Formula & Symmetry & Functional & Effective mass of holes in the c direction [m_e] \\
\hline
Zn2HfCl8 & P-6 & ML-r2SCAN+rVV10 & 3.6 \\
SrCaTiO4 & I4mm & ML-r2SCAN & 1.76 \\